Compound & Symmetry & Method & Remark & Result \\
\hline
Pt3Te2 & C2/m & ML-r2SCAN+D4 & - & estimated E$_{gap}$ 0.0 eV \\
LaSe(100)/FeS$_{2}$(100) stack & - & ML-r2SCAN+rVV10 with HSE06 band edges & this method failed a lab check & n-type Schottky barrier 0.4 eV \\
In$_{0.375}$Ga$_{0.625}$As$_{0.0625}$Sb$_{0.9375}$/Al$_{0.8125}$Ga$_{0.1875}$Sb interface, strained to GaSb (001) & - & ML-HSE06+SOC & this method failed a lab check & valence band offset (In$_{0.375}$Ga$_{0.625}$As$_{0.0625}$Sb$_{0.9375}$ relative to Al$_{0.8125}$Ga$_{0.1875}$Sb) 0.4 eV \\
Ru2P2Se & C2/m & ML-r2SCAN+rVV10 & - & formation energy -0.5 eV/atom \\
HfC deposited on AlN(0001) & - & ML-r2SCAN with HSE06 band edges & this method failed a lab check & n-type Schottky barrier 3.2 eV \\
a-SiO$_{2}$-Al$_{2}$O$_{3}$-Y$_{2}$O$_{3}$ (molar ratio 79.5:16.9:3.6) & - & ML-r2SCAN+rVV10 & a learned potential made the glass & ΔE$_{f}$ -3.1 eV/atom \\
orthorhombic NiO(PO$_{4}$) & Pna2$_{1}$, no. 33 & ML-r2SCAN+U & - & formation energy -1.5 eV/atom \\
a-B$_{78}$Si$_{22}$ (density 2.171 g/cm³) & - & ML-r2SCAN+rVV10 & a learned potential made the glass & ΔE$_{f}$ 0.3 eV/atom \\